# Approximate values from a learned model (not simulated directly)

[an ML model of a dielectric-dependent hybrid + SOC] junction between SrTiO3 and KNb0.75Ta0.25O3 grown on K0.5Ag0.5SbO3(001) (remark: this method failed a lab check): band offset VBM(first layer) − VBM(second layer) = 0.29 eV
[ML-r2SCAN] ScCr4Te4 (I4/m): modulus of rigidity = 22.6 GPa
[ML-r2SCAN+rVV10] monoclinic Cu10Te4S13 (Cm), (010)-oriented surface: E_surf = 0.42 J/m²
[ML-HSE06] LaCuS2 (Cm): predicted band-gap energy = 1.95 eV
[ML-r2SCAN] Y2Ag2In3 (C2/m): modulus of rigidity = 34.3 GPa
[ML-r2SCAN+rVV10] CaSnF6(01-12) [R-3] covered by TmMg(111) [Pm-3m] (remark: this method failed a lab check): interfacial work of separation = 3.99 J/m²
[ML-r2SCAN] TaSi on a-HfO2, with 2 interfacial O atoms per nm² (remark: a learned potential made the glass): work of separation W_sep without relaxation = 2.86 J/m²
[ML-r2SCAN] monoclinic samarium stannate (C2/m), (40-1)-oriented surface, from the bulk band edges (remark: 4f levels left out): valence band maximum below the vacuum level = 6.91 eV
[ML-HSE06] amorphous SiO2-MgO (26 mol% MgO, balance SiO2) (remark: a learned potential made the glass): predicted E_g including tail states = 5.58 eV
[ML-HSE06 + SOC] InAs/Al0.0625Ga0.9375P on GaAs(001) (remark: this method failed a lab check): band offset CBM(second layer) − CBM(first layer) = 0.65 eV
[ML-r2SCAN] CaMgPd2 (Fm-3m), neutral Pd vacancy, Pd-rich: E_form = 0.93 eV
[ML-r2SCAN with HSE06 band edges] NbS/Si(110) contact, with Se segregated at the interface (remark: this method failed a lab check): Φ_Bn = 0.17 eV
[ML-r2SCAN] monoclinic In3Ti10Te3 (P21): plasma frequency = 1.40 eV
[ML-HSE06] monoclinic yttrium sulfide fluoride (P21/m), Y_i center (remark: further charges may be stable): (0/+1) defect level above the top of the valence band = 3.16 eV
[ML-r2SCAN] Ra2YbBiO6 (Fm-3m): ε_inf = 4.87
[ML-r2SCAN+rVV10] amorphous P2O5-MgO-La2O3 (43.7 mol% P2O5 and 4.4 mol% La2O3, balance MgO) (remark: a learned potential made the glass): density ρ = 2.97 g/cm³
[ML-r2SCAN+rVV10] Bi(0001) on MgO(001) (rock salt structure) (remark: this method failed a lab check): interfacial work of separation = 0.31 J/m²
[ML-r2SCAN] orthorhombic AlFeHf (Cmcm), (021)-oriented surface: E_vac − E_F = 3.71 eV
[ML-r2SCAN+rVV10] tetragonal germanium (I41/amd), (001)-oriented surface: E_vac − E_F = 4.62 eV
[ML-r2SCAN] bcc tantalum metal, single hafnium impurity atom: solution energy relative to the elemental solute = 0.50 eV
[ML-r2SCAN+rVV10] amorphous B2O3-doped SiO2 (3.6 mol% B2O3) (remark: a learned potential made the glass): density ρ = 2.17 g/cm³
[ML-r2SCAN] orthorhombic iron sulfarsenide (Pca21): ε_s = 28.0
[ML-r2SCAN] Sr24V3Ag4Sn5 (P4/mmm): predicted band-gap energy = 0.00 eV
[ML-HSE06] Sc2Mo3O12 (Pbcn), N on O's site (remark: further charges may be stable): (-1/0) defect level above the top of the valence band = 2.41 eV